Calculated results with some random noise added

With approximate r2SCAN, we obtain for iron hopping between interstitial positions in ZnTe in F4̄3m (zinc-blende, neutral charge state, unpaired electrons: 2) (remark: The search reached its limit of time before it had tried every likely hop, so a lower path is likelier than usual; By HSE06's final energies the form with 4 unpaired electrons is 0.06 eV lower, but its own barrier failed a test) a 3D migration barrier of 0.18 eV.
Calculations on Al on Zr's site next to Si on Hf's site in HfZrO4 in Pc (an ordered alloy) with approximate HSE06 yield a pairing energy (Al_Zr′ + Si_Hf× → (Al_Zr–Si_Hf)′, > 0 is attractive) of 0.42 eV.